# A fitted model's guesses for known or invented materials

## RbSb3Se5 [No. 164]
ML-r2SCAN and r2SCAN+rVV10 results
ε_inf: 13.3

## GaO2Li [No. 160]
ML-r2SCAN+U+rVV10 and HSE06 results
ε_inf: 3.11

## Ta4Zr2Ba7O21 [No. 166]
ML-HSE results
ε_inf: 4.16

## WNaO4 [No. 2]
ML-r2SCAN0 results
ε_inf: 2.87